According to ML-r2SCAN, La2Sn5 on c-BN(001) has an interface energy of 3.44 J/m².